TlYP₂S₆ in #14 / ML-r2SCAN+rVV10 / CBM effective mass 1.76 m_0